# A fitted model's guesses for known or invented materials (not first-principles results)

With ML-r2SCAN+rVV10 with HSE06 band edges, we obtain for PtAl(100) (P2₁3)/AlInAs₂(100) (P4̄m2) [zincblende (110)] (remark: this method failed a lab check) an n-type SBH of 0.7 eV. With ML-r2SCAN, we obtain for SrMgScVZn₂Ru [Fmmm] a plasma energy ħω_p of 2.5 eV. With ML-r2SCAN+rVV10, we obtain for Co₂Si(001) (Pnma)/LuRh₂(100) (Fd3̄m) (remark: this method failed a lab check) an interfacial work of separation of 4.1 J/m2. With ML-r2SCAN with HSE06 band edges, we obtain for Li on Zn's site in ZnIn2SnP4 [I-42m] (remark: further charges may be stable) a (0/1-) defect level above the top of the valence band of 0.0 eV. With ML-HSE06, we obtain for calcium manganese tantalum oxide (Ca₃MnTa₂O₉) [P3̄m1] an ion-clamped dielectric constant of 4.1. With ML-RPBE, we obtain for a (001)-oriented surface of zinc aluminum oxide (ZnAl₃O₅) [P2₁/c] a DFT (RPBE) adsorption energy for H* of -0.1 eV. With ML-r2SCAN+rVV10, we obtain for KBaPdTaO₆ [P6₃mc] a bulk modulus K of 136 GPa. With ML-r2SCAN with hybrid band edges, we obtain for amorphous Zr0.7Sr0.3O1.24N0.31 on Ga2AsP (remark: a learned potential made the glass; this method failed a lab check) an electron barrier height of 1.1 eV. With an ML model of a dielectric-dependent hybrid + spin-orbit coupling, we obtain for the β-In₀.₅Al₁.₅O₃/β-AlGa₀.₇₅In₀.₂₅O₃ heterojunction (substrate: β-Ga₂O₃(001)) (remark: this method failed a lab check) a ΔEc (β-AlIn₀.₂₅Ga₀.₇₅O₃ relative to β-Al₁.₅In₀.₅O₃) of -0.3 eV. With ML-r2SCAN, we obtain for a (110)-oriented surface of Mn-La compound MnLa₃ [Pm3̄m] an electron work function of 2.8 eV. With ML-r2SCAN with HSE06 band edges, we obtain for W substituting for P (WP) in FrP₃O₈ [P3̄] (remark: further charges may be stable) a (1+/0) defect level above the top of the valence band of 3.7 eV. With ML-r2SCAN, we obtain for Ti₂Pd₃ on 3C-SiC(100) an interface energy per unit area of 1.2 J/m2. With ML-r2SCAN, we obtain for MgAu2Al [P4/mmm] a plasma energy ħω_p of 8.3 eV. Calculations on niobium iridium tin oxide (Nb₃Ir₂SnO) [Fd3̄m] with ML-r2SCAN yield an E_f of -0.9 eV per atom. With ML-r2SCAN, we obtain for yttrium palladium carbide (Y₂PdC₂) [I4/mmm] a bulk modulus K of 124 GPa. Calculations on a neutral Pd vacancy (VPd) in Mn-Pd-Pt compound Mn₃PdPt₂ [Cmcm] (Pd-rich) with ML-r2SCAN yield an E_form of 2.1 eV. With ML-r2SCAN, without spin-orbit coupling, over all directions, we obtain for lithium cobalt iron sulfide (Li₃CoFeS₄) [Cm] an average electron effective mass of 5 m_0. With ML-r2SCAN+rVV10, we obtain for potassium sodium silver phosphide (KNa₃Ag₂P₂) [Pm] an isotopically pure average lattice thermal conductivity at 300 K (r2SCAN, BTE) of 1.5 W m⁻¹ K⁻¹. With ML-HSE06, we obtain for Te₂CO₇(100) surface [Pmn2₁] (from the bulk band edges) an ionization potential (IP) of 8.2 eV. Calculations on amorphous Al45Ga39In16 oxide with ML-r2SCAN+rVV10 (remark: a learned potential made the glass) yield a Young modulus of 128 GPa. Calculations on ordered Si₀.₅Ge₀.₅Au [Cmcm] with ML-r2SCAN yield an E_f of 0.1 eV per atom. With ML-DD-RSH-CAM, we obtain for Yb substituting for Pb (YbPb) in iron lead oxide (Fe₄PbO₇) [Pmn2₁] (remark: further charges may be stable) a (0/1-) defect level above the top of the valence band of 4.5 eV. With ML-r2SCAN+U, we obtain for TiW(PO4)3 [R3c] a hole effective mass of 9 m_0. Calculations on NiMnB₂O₅ [C2/m] with ML-r2SCAN+U yield a bulk modulus K of 146 GPa. Calculations on a-Hf₀.₅₂Zr₀.₂₇Y₀.₁₆Mg₀.₀₅O₁.₈₇ with ML-r2SCAN+rVV10 (remark: a learned potential made the glass) yield an energy of formation from the elements of -3.7 eV per atom. With ML-r2SCAN, we obtain for Ho₂O₂Se(011̄1) surface [P3̄m1] (remark: 4f levels left out) an ionization potential (IP) of 5.0 eV. Calculations on Cs₃RbCu₂₀P₈Au₄(100) surface [P4/mmm] with ML-RPBE yield a DFT (RPBE) adsorption energy for H* of -0.2 eV. Calculations on a (010)-oriented surface of zinc gallium oxide (ZnGa₂O₄) [Pnma] with ML-PBEsol yield an ionization potential (IP) of 6.6 eV. With ML-HSE06, we obtain for CsScSe2 [R-3m] an ion-clamped dielectric constant of 5.6. Calculations on potassium palladium sulfide (K₂Pd₃S₄) [Fddd] with ML-r2SCAN yield a hole effective mass of 2.2 m_0. Calculations on crystalline Cr3Pt on amorphous Al2O3 with ML-r2SCAN (remark: a learned potential made the glass; this method failed a lab check) yield a gate electrode EWF of 4.5 eV. With ML-r2SCAN+rVV10, we obtain for Mg3Hg2Te5 [I-4m2] a hole effective mass of 0.7 m_0.